Rough figures, taken from calculations and perturbed at random.

The approximate r2SCAN functional places the segregation energy (from the interior of Si) for Ga substituting for Ge or Si at the Ge/Si(001) heterointerface (2D concentration of 1.69×10¹⁴ atoms per cm²) at -0.6 eV.
The upper bound on the migration barrier (in all three dimensions) obtained with approximate r2SCAN for diffusion of Ti-site Mn via Ti vacancies in hcp titanium (P6_3/mmc, no. 194) is about 0.9 eV.
Our approximate r2SCAN estimate of the solute-vacancy binding energy (positive if they attract) for diffusion of Mo-site Zn via Mo vacancies in bcc molybdenum (Im-3m, no. 229) is 0.22 eV.
Our approximate HSE06 estimate of the binding energy (positive if they attract) (between neutral defects) for Sc incorporated on the Si sublattice complexed with a C monovacancy (ScSi–VC) in 4H-carborundum is 3.94 eV.
This section concerns P63/mmc InSe(0001) on P-4m2 AlInP2(100) [zincblende (110)], whose valence offset (film less substrate) in approximate r2SCAN+rVV10 with HSE06 band edges is 0.27 eV.
We consider an amorphous Ni0.50Ge0.50 contact on Ge (sample 3) with Se in place of the Ge atom at site 2 in the film (adjacent to 2 Ni and 3 Ge), for which the approximate HSE06 + spin-orbit coupling shift of the electron barrier is about -0.12 eV.
Modelling GaGeTe/phosphorene bilayer (remark: this method failed a lab check: barrier for holes) with approximate r2SCAN+rVV10 with HSE06 band edges, one finds that the hole barrier from the lower sheet into the upper is -0.30 eV.
Density functional theory with approximate r2SCAN+rVV10 with HSE06 band edges puts the hole barrier from the lower sheet into the upper for In2Se3-oct/GeS bilayer (remark: unreliable, as it has next to no gap; this method failed a lab check: barrier for holes) at about 1.18 eV.
At the approximate HSE06 level, the transition level below conduction band (-2/-4) for Ca incorporated on the Al sublattice complexed with Si incorporated on the Al sublattice (CaAl–SiAl) in alpha-aluminum(III) oxide (R-3c, no. 167) (remark: some electrons of Ca_Al–Si_Al(-4) may be the host's own; the host may rearrange around Ca_Al–Si_Al(-4)) is 0.24 eV.
Method: approximate HSE06; property: metastable transition level above valence band (0/-1); structure: a vacancy of Zn next to interstitial H in zinc-blende ZnS (F-43m); value: about 0.34 eV.
When diffusion of O-site F via O vacancies in monoclinic zirconium(IV) oxide (P2_1/c, no. 14, +3 charge state) (remark: The guest and the vacancy have formal charges of one sign, so they may repel, and be kept together only by the definition) is treated with approximate r2SCAN, the migration barrier (within the (1 0 0) plane) is about 1.28 eV.
The binding energy (positive if they attract) (Fermi level at mid-gap) obtained with approximate HSE06 for Al incorporated on the Hf sublattice complexed with W incorporated on the Hf sublattice (AlHf–WHf) in ordered Hf0.5Zr0.5O2 (Pc, no. 7, alloy in an ordered configuration) is 0.3 eV.
